Estimated by a model fitted to DFT

Q: What does ML-predicted hybrid DFT (HSE06) give for a pair made of substitutional Se and substitutional Cl in diamond cubic elemental silicon (Fd-3m, #227)?
A: The binding energy (positive if they attract) (between neutral defects) is 2.4 eV.

Q: What does estimated hybrid DFT (HSE06) give for a pair made of the Co interstitial and a C atom occupying an O lattice site in c-diindium trioxide?
A: The binding energy (positive if they attract) (C_O(+6) + Co_i(+2) → C_O–Co_i(+8)) is -3.36 eV.

Task: estimate the ML-hybrid DFT (HSE06) result for a pair made of a Mg atom occupying a B lattice site and a K atom occupying a B lattice site in h-boron nitride.
Answer: binding energy (positive if they attract) (K_B(-2) + Mg_B(-1) → K_B–Mg_B(-3)) -0.79 eV

Task: estimate the ML-predicted hybrid DFT (HSE06) result for a pair made of a Si atom occupying an In lattice site and a Cu atom occupying an In lattice site in zinc-blende indium monophosphide.
Answer: binding energy (positive if they attract) (Cu_In(-1) + Si_In(+1) → Cu_In–Si_In(0)) 0.4 eV

Task: estimate the ML-predicted hybrid DFT (HSE06) result for Cl on Se's site next to Nb on Zn's site in zinc-blende ZnSe (F-43m).
Answer: binding energy (positive if they attract) (Cl_Se(+1) + Nb_Zn(0) → Cl_Se–Nb_Zn(+1)) 0.32 eV

Task: estimate the ML-estimated hybrid DFT (HSE06) result for a pair made of a Ti atom occupying a Zn lattice site and a Ti atom occupying a Zn lattice site in sphalerite zinc telluride.
Answer: binding energy (positive if they attract) (Ti_Zn(+1) + Ti_Zn(+1) → Ti_Zn–Ti_Zn(+2)) -0.02 eV

Task: estimate the ML-estimated hybrid DFT (HSE06) result for a pair made of an In atom occupying a Zn lattice site and a Br atom occupying an O lattice site in wurtzite zinc monoxide.
Answer: binding energy (positive if they attract) (Fermi level at the valence band's top) -0.75 eV

Task: estimate the ML-estimated hybrid DFT (HSE06) result for a pair made of a W atom occupying a Zr lattice site and a Hf atom occupying a Zr lattice site in m-zirconium(IV) oxide.
Answer: binding energy (positive if they attract) (between neutral defects) 0.02 eV

Q: What does ML-hybrid DFT (HSE06) give for a pair made of a Na atom occupying a Ga lattice site and a F atom occupying an O lattice site in beta-gallium sesquioxide (C2/m, #12)?
A: The binding energy (positive if they attract) (Fermi level at mid-gap) is 1.59 eV.

Q: What does surrogate hybrid DFT (HSE06) give for a pair made of the vanadium interstitial and the Cl interstitial in w-aluminium nitride?
A: The binding energy (positive if they attract) (Fermi level at mid-gap) is 1.16 eV.

Q: What does estimated hybrid DFT (HSE06) give for a pair made of a S atom occupying an O lattice site and a Na atom occupying a Mg lattice site in MgO (magnesium monoxide) (Fm-3m, #225)?
A: The binding energy (positive if they attract) (Na_Mg(-1) + S_O(+1) → Na_Mg–S_O(0)) is 0.8 eV.

Q: What does ML-estimated hybrid DFT (HSE06) give for a pair made of a Mn atom occupying a Ga lattice site and a Cl atom occupying a N lattice site in wurtzite gallium mononitride?
A: The binding energy (positive if they attract) (Fermi level at the valence band's top) is -0.71 eV.

Q: What does estimated hybrid DFT (HSE06) give for interstitial Li next to interstitial O in monoclinic HfO2 (P21/c)?
A: The binding energy (positive if they attract) (between neutral defects) is 3.19 eV.

Q: What does ML-predicted hybrid DFT (HSE06) give for a pair made of a Sc atom occupying a Hf lattice site and a Re atom occupying a Zr lattice site in ordered Hf0.5Zr0.5O2 (Pc, #7) (an ordered alloy)?
A: The binding energy (positive if they attract) (Fermi level at the host's own trapped hole's level) is 0.06 eV.

Q: What does ML-hybrid DFT (HSE06) give for a pair made of a Na atom occupying a C lattice site and a B atom occupying a C lattice site in 4H-carborundum?
A: The binding energy (positive if they attract) (B_C(-1) + Na_C(0) → B_C–Na_C(-1)) is 0.79 eV.

Task: estimate the estimated hybrid DFT (HSE06) result for Sc on La's site next to interstitial Na in rhombohedral LaAlO3 (R-3c).
Answer: binding energy (positive if they attract) (Sc_La(0) + Na_i(+1) → Sc_La–Na_i(+1)) 0.34 eV